Neural-network predictions for known or invented materials

ML-r2SCAN meta-GGA run on PbNd3Se3TaO14 (C2/c, No. 15) finished: Young's modulus = 103 GPa
ML-r2SCAN meta-GGA run on Y6BiAs2Se3 (P4/mmm) finished: interband ε2 (1.5 eV) = 2.63